Machine-learning estimates, not calculations

## HfZrO4 (space group Pc), substitutional silicon on the hafnium sublattice beside magnesium at a zirconium site, an ordered alloy
estimated HSE06 results
remark: shallow levels aren't counted
-3/-4 ionization level above the VBM: 5.3 eV

## SiGe, ordered as zinc blende (the real alloy is random), Cr_Si-C_i complex
estimated HSE06 results
defect-pair binding energy for Cr_Si(0) + C_i(+1) → Cr_Si–C_i(+1): 0.78 eV

## wurtzite GaN (space group P63mc), nearest-neighbour pair of an interstitial N atom and interstitial F
ML-estimated HSE06 results
binding energy (attraction positive) for F_i(-1) + N_i(-1) → F_i–N_i(-2): 0.16 eV

## zinc-blende AlAs (space group F-43m), single La atom replacing Al in the first coordination shell of an interstitial Cu atom
ML-predicted HSE06 results
remark: shallow levels aren't counted
E_C − ε(+1/-1): 0.16 eV

## 3C-SiC, substitutional Be on the Si sublattice next to Bi on the Si site
ML-estimated HSE06 results
binding energy (positive if they attract) (Be_Si(-1) + Bi_Si(+1) → Be_Si–Bi_Si(0)): 0.69 eV

## anatase TiO2, Ba in place of one Ti atom paired with Na replacing a Ti atom
ML-estimated HSE06 results
remark: shallow levels aren't counted
transition level below conduction band (-3/-5): 1.61 eV

## quartz-type GeO2, one Ta atom in place of a host Ge atom immediately neighbouring Na substituting for Ge
ML-estimated HSE06 results
charge-neutral pair binding energy: 5.08 eV

## InP (space group F-43m), Ru in interstitial configuration with charge 0, zinc-blende
surrogate r2SCAN results
hopping barrier for long-range diffusion: 0.89 eV